Machine-learning estimates, not calculations

monoclinic HfO2 in P21/c, one Be atom in place of a host Hf atom next to Mo on the Hf sublattice by ML-estimated HSE06 -> binding energy when E_F lies at the conduction band's bottom -0.44 eV